Estimates for ideal, clean interfaces

## Fm-3m HfC(100) on P6/mmm YSi2(10-11)
ML-predicted r2SCAN+rVV10 results
ideal work of separation (W_sep): 1.59 J m⁻²